Estimates, from a fitted model

ML-estimated band gap [eV]:
Re0.98W0.02STe (F-43m, cubic) 0.94
AgGa1.5Al1.5As2Se2 1.74
Ta0.25Nb0.75O0.89N 2.01
Si0.99Al0.01O2 8.24
CsBeSbTe3 1.15
Na2Zn0.61Mg0.39SnSe4 2.11
LiSn0.2Si0.8I6 1.68
Ce0.9Zr0.1O2V0.0042 3.16